# A fitted model's guesses for materials that may not exist (not calculations)

[ML-r2SCAN meta-GGA] Ba2Sr5Al4 in C2/m: elastic constant (C44) = 12.9 GPa
[ML-r2SCAN meta-GGA] Ba16Al3Zn3 in P321: elastic constant (C44) = 6.5 GPa
[ML-r2SCAN meta-GGA] MgHfZrCu in P4mm: elastic constant (C44) = 65.8 GPa
[ML-r2SCAN meta-GGA] U2Pt2In in P4/mbm: elastic constant (C44) = 45.8 GPa
[ML-r2SCAN meta-GGA] Fe2OsAs in Pmmm: elastic constant (C44) = 67.4 GPa
[ML-r2SCAN meta-GGA] LaHfO3F in Pc: elastic constant (C44) = 62.2 GPa
[ML-r2SCAN+U] LiCrSi2O6 in C2/c: elastic constant (C44) = 91.6 GPa
[ML-r2SCAN+U] BaV4N8 in C2/m: elastic constant (C44) = 40.6 GPa
[ML-r2SCAN meta-GGA] Ca2AlLaO6 in P21/c: elastic constant (C44) = 61.1 GPa
[ML-r2SCAN meta-GGA] Ga2PdO4 in P4/ncc: elastic constant (C44) = 48.1 GPa
[ML-r2SCAN meta-GGA] Nb4Ga2CSc in P-3m1: elastic constant (C44) = 90.3 GPa
[ML-r2SCAN meta-GGA] Pd2SrZn2 in Cmmm: elastic constant (C44) = 27.1 GPa
[ML-r2SCAN meta-GGA] Tl5GaHg5Sb in Cmmm: elastic constant (C44) = 5.1 GPa
[ML-r2SCAN meta-GGA] HgW6S8 in Pmmm: elastic constant (C44) = 21.8 GPa
[ML-r2SCAN+U] Sr4IrSbO8 in Cmm2: elastic constant (C44) = 52.0 GPa
[ML-r2SCAN meta-GGA] ZrTaOs in Imma: elastic constant (C44) = 91.5 GPa